Estimates, from a fitted model

For each compound: ML-estimated band gap [eV]; ML-estimated modulus of rigidity [GPa]; ML-estimated modulus of compression [GPa]; ML-estimated atomic volume [Å³/atom]
Cs2NaAuCl6 = 2.0, 8.3, 17, 29.5
K3LiCeSbSe5 = 1.5, 12.7, 25, 29.7
Rb3Mn1.95Hg0.05Cl7 = 4.9, 11.8, 23, 28.3
Li3AlAs2 = 1.9, 37.3, 44, 17.77
BeAg2GeTe4 = 1.0, 17.8, 44, 27.8
Sb0.3P1.7S5 = 2.7, 8.8, 12, 25.5
Sr2RbIO6 (P21/c) = 3.5, 36.8, 79, 15.86
NiGa2Se4 = 1.2, 20.7, 39, 22.4